Machine-learning estimates, not calculations

{"compound": "Ge (germanium)", "system": "F–Fe complex (Fᵢ–Feᵢ)", "method": "ML-DFT-HSE06", "binding energy for neutral pair from neutral constituents (energy released on pairing) [eV]": 1.06}
{"compound": "2H-molybdenum(IV) sulfide", "system": "Mg–Re complex (MgMo–ReMo)", "method": "ML-estimated DFT-HSE06", "binding energy for EF at the CBM (energy released on pairing) [eV]": 0.66}
{"compound": "Si2N2O", "space_group": "Cmc21", "system": "N on O's site next to Y on Si's site", "method": "ML-predicted DFT-HSE06", "binding energy for N(O)′ + Y(Si)′ -> (N(O)-Y(Si))′′ (energy released on pairing) [eV]": -1.3}
{"compound": "β-gallia", "space_group": "C2/m, No. 12", "system": "Ca–vacancy complex (CaGa–VO)", "method": "estimated DFT-HSE06", "binding energy for EF at the CBM (energy released on pairing) [eV]": 0.31}
{"compound": "alpha-quartz germanium oxide", "system": "Mg–F complex (Mg(Ge)–Fᵢ)", "method": "ML-predicted DFT-HSE06", "binding energy for neutral pair from neutral constituents (energy released on pairing) [eV]": 1.45}
{"compound": "α-Al2O3", "space_group": "R-3c", "system": "As on Al's site next to Zn on Al's site", "method": "ML-estimated DFT-HSE06", "binding energy for EF at the CBM (energy released on pairing) [eV]": -0.67}
{"compound": "Si (elemental silicon)", "system": "Pt–Si complex (Pt(Si)–Siᵢ)", "method": "ML-estimated DFT-HSE06", "binding energy for Pt(Si)× + Siᵢ• -> (Pt(Si)-Siᵢ)• (energy released on pairing) [eV]": 2.32}
{"compound": "monoclinic hafnium dioxide", "space_group": "P2₁/c, No. 14", "system": "vacancy–Na complex (V(Hf)–Naᵢ)", "method": "ML-estimated DFT-HSE06", "binding energy for V(Hf)• + Naᵢ• -> (V(Hf)-Naᵢ)•• (energy released on pairing) [eV]": 1.48}
{"compound": "rutile stannic oxide", "system": "Ag–Ta complex (AgSn–TaSn)", "method": "ML-predicted DFT-HSE06", "binding energy for Ag(Sn)× + Ta(Sn)• -> (Ag(Sn)-Ta(Sn))• (energy released on pairing) [eV]": 0.55}
{"compound": "h-boron nitride", "space_group": "P6₃/mmc, No. 194", "system": "Ag–Mg complex (AgB–MgB)", "method": "estimated DFT-HSE06", "binding energy for Ag(B)′ + Mg(B)× -> (Ag(B)-Mg(B))′ (energy released on pairing) [eV]": 1.62}
{"compound": "GaN (gallium(III) nitride)", "system": "Fe–Mn complex (FeGa–MnGa)", "method": "estimated DFT-HSE06", "binding energy for Fe(Ga)× + Mn(Ga)× -> (Fe(Ga)-Mn(Ga))× (energy released on pairing) [eV]": 0.22}
{"compound": "monoclinic HfZrO₄ (hafnium zirconate)", "space_group": "Pc, No. 7", "system": "La–vacancy complex (LaZr–VHf), an ordered alloy", "method": "ML-DFT-HSE06", "binding energy for neutral pair from neutral constituents (energy released on pairing) [eV]": 1.36}
{"compound": "tungstenite (tungsten disulphide)", "space_group": "P6₃/mmc, No. 194", "system": "Na–vacancy complex (NaW–VS)", "method": "estimated DFT-HSE06", "binding energy for Na(W)′ + V(S)× + h⁺ -> (Na(W)-V(S))× (energy released on pairing) [eV]": 1.5}
{"compound": "anatase titania", "space_group": "I4₁/amd, No. 141", "system": "F–Si complex (FO–SiTi)", "method": "ML-predicted DFT-HSE06", "binding energy for F(O)• + Si(Ti)× -> (F(O)-Si(Ti))• (energy released on pairing) [eV]": 0.07}
{"compound": "zinc-blende GaAs", "space_group": "F-43m", "system": "P on As's site next to Si on As's site", "method": "ML-estimated DFT-HSE06", "binding energy for neutral pair from neutral constituents (energy released on pairing) [eV]": 0.02}
{"compound": "4H-SiC", "space_group": "P63mc", "system": "Bi on C's site next to interstitial F", "method": "ML-estimated DFT-HSE06", "binding energy for EF at the CBM (energy released on pairing) [eV]": 0.32}
{"compound": "alpha-quartz silicon dioxide", "system": "F–N complex (Fᵢ–Nᵢ)", "method": "ML-DFT-HSE06", "binding energy for EF at midgap (energy released on pairing) [eV]": 1.32}
{"compound": "C-type scandium(III) oxide", "system": "Ge–Si complex (GeSc–SiSc)", "method": "surrogate DFT-HSE06", "binding energy for Ge(Sc)′ + Si(Sc)• -> (Ge(Sc)-Si(Sc))× (energy released on pairing) [eV]": 0.69}
{"compound": "zircon (ZrSiO₄)", "system": "Al–Nb complex (AlZr–NbZr)", "method": "ML-DFT-HSE06", "binding energy for neutral pair from neutral constituents (energy released on pairing) [eV]": 3.4}
{"compound": "cubic diamond (carbon)", "system": "Be–Sr complex (BeC–SrC)", "method": "estimated DFT-HSE06", "binding energy for Be(C)× + Sr(C)• -> (Be(C)-Sr(C))• (energy released on pairing) [eV]": 6.92}
{"compound": "hexagonal lanthanum(III) oxide", "system": "Ga–Y complex (GaLa–YLa)", "method": "estimated DFT-HSE06", "binding energy for neutral pair from neutral constituents (energy released on pairing) [eV]": 0.15}
{"compound": "bromellite (beryllia)", "system": "S–S complex (SO–SO)", "method": "estimated DFT-HSE06", "binding energy for EF at midgap (energy released on pairing) [eV]": 0.11}
{"compound": "monoclinic InGaZnO₄ (indium gallium zinc oxide)", "space_group": "P2/m, No. 10", "system": "Hf–P complex (HfIn–PIn), an ordered alloy", "method": "estimated DFT-HSE06", "binding energy for Hf(In)• + P(In)× -> (Hf(In)-P(In))• (energy released on pairing) [eV]": 0.35}
{"compound": "MgO (magnesia)", "system": "Al–Fe complex (AlMg–FeMg)", "method": "ML-estimated DFT-HSE06", "binding energy for Al(Mg)• + Fe(Mg)′ -> (Al(Mg)-Fe(Mg))× (energy released on pairing) [eV]": 0.48}
{"compound": "zircon-type hafnium orthosilicate", "system": "I–vacancy complex (IO–VSi)", "method": "ML-estimated DFT-HSE06", "binding energy for EF at the CBM (energy released on pairing) [eV]": 1.38}
{"compound": "fluorite calcium difluoride", "system": "As–Mg complex (AsCa–MgCa)", "method": "surrogate DFT-HSE06", "binding energy for EF at midgap (energy released on pairing) [eV]": 0.29}
{"compound": "beta-trisilicon tetranitride", "system": "B–K complex (BSi–KSi)", "method": "surrogate DFT-HSE06", "binding energy for B(Si)′ + K(Si)× -> (B(Si)-K(Si))′ (energy released on pairing) [eV]": 1.44}
{"compound": "monoclinic zirconium oxide", "space_group": "P2₁/c, No. 14", "system": "Be–O complex (Be(Zr)–Oᵢ)", "method": "ML-estimated DFT-HSE06", "binding energy for EF at midgap (energy released on pairing) [eV]": 0.51}
{"compound": "zinc-blende boron monoarsenide", "system": "In–K complex (InB–KB)", "method": "estimated DFT-HSE06", "binding energy for In(B)× + K(B)′′ -> (In(B)-K(B))′′ (energy released on pairing) [eV]": -0.07}
{"compound": "rhombohedral lanthanum aluminum oxide", "space_group": "R-3c, No. 167", "system": "P–W complex (PAl–WAl)", "method": "ML-predicted DFT-HSE06", "binding energy for P(Al)•• + W(Al)• -> (P(Al)-W(Al))••• (energy released on pairing) [eV]": -0.08}
{"compound": "α-stannous oxide", "space_group": "P4/nmm, No. 129", "system": "C–Ta complex (CSn–TaSn)", "method": "estimated DFT-HSE06", "binding energy for C(Sn)× + Ta(Sn)• -> (C(Sn)-Ta(Sn))• (energy released on pairing) [eV]": 0.3}
{"compound": "zinc-blende InP", "space_group": "F-43m", "system": "Ba on In's site next to C on P's site", "method": "ML-predicted DFT-HSE06", "binding energy for EF at the CBM (energy released on pairing) [eV]": -0.13}